Estimated by a model fitted to DFT

| Formula | Theory | Remark | Interface separation energy [J m-2] |
|---|---|---|---|
| I4/mcm Pt3Ge(211) on P63/mmc Ru(0001) | estimated r²SCAN+rVV10 | - | 4.06 |
| orthorhombic NiGe(101)/tetragonal LaOF(101) junction | estimated r²SCAN+rVV10 | this method failed a lab check: work of separation | 1.03 |
| fcc Cu(100)/orthorhombic TiGe2(111) junction | estimated r²SCAN+rVV10 | - | 2.56 |
| hexagonal Ru(0001)/tetragonal HfO2(101) junction | estimated r²SCAN+rVV10 | this method failed a lab check: work of separation | 1.63 |
| tetragonal CoGa3(111)/hexagonal BN(0001) junction | estimated r²SCAN+rVV10 | this method failed a lab check: work of separation | 0.35 |
| rhombohedral LaCuO3(11-20)/cubic Cu3TaS4(110) junction | estimated r²SCAN+rVV10 | this method failed a lab check: work of separation | 1.34 |
| β-Mo2N(001)/tetragonal CrO2(110) junction | estimated r²SCAN+rVV10 | - | 2.53 |
| cubic CoSi2(110)/cubic La(110) junction | estimated r²SCAN+rVV10 | - | 3.66 |